Machine-learning estimates, not calculations

[ML-predicted hybrid DFT (HSE06)] monoclinic HfO2 (P21/c), Na on Hf's site next to S on O's site (remark: shallow levels aren't counted): charge-state transition level (+5/+3) referenced to the VBM = 1.15 eV
[ML-predicted hybrid DFT (HSE06)] zinc-blende SeZn (F-43m, #216), H–Ga complex (H_i–Ga_Se) (remark: shallow levels aren't counted): charge-state transition level (+1/0) referenced to the VBM = 0.53 eV
[ML-hybrid DFT (HSE06)] monoclinic HfO4Zr (Pc, #7), Li–F complex (Li_Zr–F_O), an ordered alloy (remark: shallow levels aren't counted): charge-state transition level (+1/0) referenced to the VBM = 0.9 eV
[ML-estimated hybrid DFT (HSE06)] beta-Ga2O3 (C2/m), Na on Ga's site next to W on Ga's site (remark: shallow levels aren't counted): charge-state transition level (+1/0) referenced to the VBM = 2.6 eV
[ML-predicted hybrid DFT (HSE06)] sapphire (Al2O3), Ta–Ga complex (Ta_Al–Ga_Al) (remark: shallow levels aren't counted): charge-state transition level (+1/0) referenced to the VBM = 5.77 eV
[estimated hybrid DFT (HSE06)] MgO (Fm-3m), Nb on Mg's site next to interstitial Fe (remark: shallow levels aren't counted): charge-state transition level (+1/0) referenced to the VBM = 5.25 eV
[ML-hybrid DFT (HSE06)] alpha-quartz SiO2 (P3221), interstitial Cu next to interstitial O (remark: shallow levels aren't counted): charge-state transition level (0/-1) referenced to the VBM = 3.94 eV
[ML-predicted hybrid DFT (HSE06)] alpha-CaF2, vacancy–Ga complex (V_F–Ga_Ca) (remark: shallow levels aren't counted): charge-state transition level (+2/0) referenced to the VBM = 6.38 eV